Machine-learning estimates, not calculations

When hexagonal NbN(101̄0) on top of tetragonal Zr₂Si(211) is calculated with ML-predicted r2SCAN+rVV10, the separation work is 3.67 J/m^2.

When P-AuBr(001) on top of cubic SiC₂N₄(100) is calculated with ML-predicted r2SCAN+rVV10, the separation work is 0.3 J/m^2.